A fitted model's guesses for possibly hypothetical materials

At the ML-DD-RSH-CAM level, a substitutional Au impurity at the C site (Au_C) in Sc4C3 (I-43d) (remark: further charges may be stable) shows a charge-state transition level (-/0) referenced to the VBM of 0.44 eV.
According to ML-r²SCAN with HSE06 band edges, a substitutional N impurity at the S site (N_S) in ordered ZnTe0.25S0.75 (R3m) (remark: further charges may be stable) has a charge-state transition level (-/0) referenced to the VBM of 0.06 eV.